Estimates, from a fitted model

ML-estimated melting temperature T_m [kelvin]
Sc3BiAgP2S10 is 1206
Rb₃P is 873
Mn₃B₆SF₂₈ is 557
In₂OF₄ is 1347
Ce0.78La0.22B6 is 2872
HfRu₂ is 2343
HfAu is 2119
Na2CdSiS4 is 1158